bilayer NbIrS4
functional: ML-r2SCAN+rVV10
remark: this method failed a lab check
work of separation: 0.346 J/m²

junction between AlAs1−xPx (x = 0.9375) and GaxAl1−xP (x = 0.6875), (001) orientation, at the in-plane lattice constant of InAs0.0625P0.9375
functional: ML-HSE06 + spin-orbit coupling
remark: this method failed a lab check
electron barrier from the first layer into the second: 0.12 eV

zirconium ruthenium phosphide ZrRuP2 in Immm, orthorhombic, pair of Ru_P and P_Ru antisite defects, charge: 0
functional: ML-r2SCAN
energy to exchange two nearby atoms: 3.16 eV

Al(111) on top of LiTaO3(10−10)
functional: ML-r2SCAN+rVV10
remark: this method failed a lab check
work of separation: 1.04 J/m²